# A fitted model's guesses (not simulated directly)

compound, space group, case, theory, energy to exchange two nearby atoms [eV]
monoclinic NaSrHfTaO₆, Pc, "Sr–Hf exchange defect, charge: 0", ML-r2SCAN+U, 3.14
cubic LiAlTeF₈, P-43m, "Te–F exchange defect, charge: 0", ML-r2SCAN, 4.28
Sb2GeTe4, R-3m, "Sb and Ge on each other's sites, charge: 0", ML-r2SCAN+rVV10, 0.08
triclinic B₂O₂S, P1, "B–S exchange defect, charge: 0", ML-r2SCAN, 6.80
orthorhombic Fe₂Rh₃Al, Cmmm, "Al–Fe exchange defect, charge: 0", ML-r2SCAN, 0.07
cubic Ta₂ReMn, Fm-3m, "Re–Ta exchange defect, charge: 0", ML-r2SCAN, 1.92
MnGaSi, P4/mmm, "Mn and Si on each other's sites, charge: 0", ML-r2SCAN, 2.83
rhombohedral BaGe₃Te₄, R3m, "Ge–Ba exchange defect, charge: 0", ML-r2SCAN+rVV10, 0.28